* tetragonal FeNi(100) on top of tetragonal Sm2O2Te(103): ML-r2SCAN+rVV10 (remark: this method failed a lab check) work of separation 1.7 J/m²
* tetragonal AlInAs2(112) [zincblende (110)] on top of hexagonal Mg(0001): ML-r2SCAN+rVV10 (remark: this method failed a lab check) work of separation 1.1 J/m²
* fcc Pd(111) on top of orthorhombic Cu2SnTe3(101): ML-r2SCAN+rVV10 (remark: this method failed a lab check) work of separation 2.3 J/m²
* tetragonal NbAs(101) on top of tetragonal CdSnAs2(100), lattice match 3: ML-r2SCAN+rVV10 (remark: this method failed a lab check) work of separation 1.7 J/m²
* hexagonal BN(0001) on top of cubic Mo3Ge(110): ML-r2SCAN+rVV10 (remark: this method failed a lab check) work of separation 1.0 J/m²
* orthorhombic CaTiO3(001) on top of tetragonal CuAlS2(101): ML-r2SCAN+rVV10 (remark: this method failed a lab check) work of separation 1.3 J/m²
* wurtz-stannite Cu2MgSiS4(010) on top of rock-salt KF(100): ML-r2SCAN+rVV10 (remark: this method failed a lab check) work of separation 0.3 J/m²
* fcc Pt(100) on top of cubic AuZn(100): ML-r2SCAN+rVV10 (remark: this method failed a lab check) work of separation 4.1 J/m²
* Pmmn Ag3Sn(001) on Fm-3m HfO2(111): ML-r2SCAN+rVV10 (remark: this method failed a lab check) work of separation 0.5 J/m²
* hexagonal NbB2(10-11) on top of tetragonal Cs2HgO2(001): ML-r2SCAN+rVV10 (remark: this method failed a lab check) work of separation 0.3 J/m²
* orthorhombic Zn2SnO4(011) [spinel (111)] on top of orthorhombic InVO4(011): ML-r2SCAN+rVV10 (remark: this method failed a lab check) work of separation 1.3 J/m²
* R-3m RbLaSe2(11-20) on F-43m AlAs(110): ML-r2SCAN+rVV10 (remark: this method failed a lab check) work of separation 0.6 J/m²
* cubic NaBr(100) on top of cubic ScS(100): ML-r2SCAN+rVV10 (remark: this method failed a lab check) work of separation 0.4 J/m²
* hexagonal InGaO3(0001) on top of perovskite Ti3AlC(100): ML-r2SCAN+rVV10 (remark: this method failed a lab check) work of separation 3.3 J/m²
* P-3m1 Nd2O2Se(01-11) on Fm-3m ZrN(100): ML-r2SCAN+rVV10 (remark: this method failed a lab check) work of separation 1.2 J/m²
* CsCl-type LiTl(110) on top of orthorhombic P(010): ML-r2SCAN+rVV10 (remark: this method failed a lab check) work of separation 0.6 J/m²